Machine-learning estimates for possibly hypothetical materials.

| Formula | Space group | Functional | Magnetization [T] |
|---|---|---|---|
| Ag3RhRuO5 | #63 | ML-r2SCAN | 0.003 |
| InV2O4 | #227 | ML-r2SCAN | 0.002 |
| PtReFeB6 | #62 | ML-r2SCAN | 0.004 |
| Na2MnF7 | I4cm | ML-r²SCAN+U | 0.186 |